compound & symmetry & case & functional & remark & result \\
\hline
melt-quenched amorphous Ge$_{0.45}$As$_{0.26}$Se$_{0.29}$ & - & - & ML-r²SCAN+rVV10 & a learned potential made the glass & density 4.9 g/cm3 \\
melt-quenched amorphous Si-H (21 at.% H, balance Si, 1.885 g/cm3) & - & - & ML-r²SCAN+rVV10 & a learned potential made the glass & E-modulus 69 GPa \\
SrTa$_{2}$O$_{6}$(001) on a MgAl$_{2}$C$_{2}$(0001) substrate & - & - & ML-r²SCAN+rVV10 with HSE06 band edges & - & hole barrier from SrTa$_{2}$O$_{6}$ into MgAl$_{2}$C$_{2}$ -4.1 eV \\
MnRh2Al2 & I4/mmm & - & ML-r2SCAN & - & modulus of elasticity in shear 92 GPa \\
TaVGe2 & P21 & (110) surface & ML-r2SCAN & - & surface energy per unit area 1.7 J m⁻² \\
CuHgPO4 & C2/m & - & ML-r2SCAN & - & predicted VBM–CBM gap 1.3 eV \\
Rb12Mn2Cr3Cl22 & C2/m & - & ML-r²SCAN+U+rVV10 and HSE06 & - & static dielectric constant ε$_{0}$ 6.1 \\
amorphous SiO$_{2}$/HfO$_{2}$ stack with an oxide layer whose cations are 75% tantalum and 25% beryllium & - & - & ML-r2SCAN & a learned potential made the glass; this method failed a lab check; the HfO2 is largely crystalline & ΔV$_{T}$ -0.07 V \\
Zr$_{3}$HfO$_{8}$(212) slab & P$\bar{4}$m2, No. 115 & from the bulk band edges & ML-r2SCAN & - & ionization potential (IP) 7.5 eV \\
K$_{3}$Cs$_{3}$As$_{7}$P$_{7}$ & P321, No. 150 & - & ML-r2SCAN & - & average electron effective mass 1.1 m0 \\
melt-quenched amorphous Nb$_{0.19}$Sb$_{0.52}$P$_{0.13}$Se$_{0.16}$ & - & - & ML-r²SCAN+rVV10 & a learned potential made the glass & density 5.9 g/cm3 \\
melt-quenched amorphous La$_{0.68}$Al$_{0.32}$O$_{1.5}$ & - & - & ML-r²SCAN+rVV10 & a learned potential made the glass & ΔE$_{form}$ -3.6 eV atom⁻¹ \\
Cl in the Co matrix (T = 500 K) & - & - & ML-r2SCAN & - & free energy change per solute atom on segregation from the bulk to grain boundaries -1.3 eV \\
Sc$_{2}$S$_{3}$(10$\bar{1}$) slab & C2/m, No. 12 & from the bulk band edges & ML-r2SCAN & - & ionization potential (IP) 5.9 eV \\
BaMoO$_{4}$(101) on a tetragonal HfO$_{2}$(101) substrate, coincidence cell 3 & - & - & ML-r²SCAN+rVV10 & this method failed a lab check & work of separation W$_{sep}$ 0.8 J m⁻² \\
Th$_{3}$CsN$_{4}$ & R$\bar{3}$m, No. 166 & - & ML-r2SCAN & - & modulus of elasticity in shear 47 GPa \\